Machine-learning estimates, not calculations

Calculations on the Si_Hf-P_O associate in monoclinic hafnia (space group P21/c, monoclinic) with ML-predicted HSE06 hybrid DFT (remark: shallow levels aren't counted) yield a (5+/3+) thermodynamic transition level above the valence band edge of 1.9 eV.